Surrogate-model predictions

chrome carbide (001) (Pnma)/bismuth oxybromide (001) (P4/nmm) stack by ML-estimated r2SCAN+rVV10 (remark: this method failed a lab check: work of separation) -> work of interfacial separation 0.84 J/m2
MgMoN$_2$(10$\bar{1}$2) (P6$_3$/mmc)/VFeSb(100) (F$\bar{4}$3m) stack by ML-estimated r2SCAN+rVV10 -> work of interfacial separation 2.65 J/m2
magnesium diboride (10$\bar{1}$1) (P6/mmm)/barium bismuthate (010) (C2/m) stack by ML-estimated r2SCAN+rVV10 (remark: this method failed a lab check: work of separation) -> work of interfacial separation 3.09 J/m2
P-3m1 La2O3(0001) on F-43m BAs(111)B by ML-estimated r2SCAN+rVV10 -> work of interfacial separation 1.35 J/m2